Using LuGa₅Pd? Its ML-estimated Debye temperature θ_D is 300 K.
The ML-estimated Debye temperature shown by ZnFe₂AgF₉ is 297 kelvin.
Panel (b): RbAgHfO3, room-temperature ML-estimated Debye temperature 299 K.
entry: triclinic Rb₂ZrIn₃S₉ [P1] | ML-estimated Debye θ | 210 K
RT ML-estimated Debye temperature of hexagonal Hf₀.₈Zr₀.₂ (P6₃/mmc): 270 K
By comparison, the ML-estimated θ_D of orthorhombic Ho₃Ti (Pnma) is 200 K.
props['NbTaLiVZr']['ML-estimated Debye temperature'] = '269 K'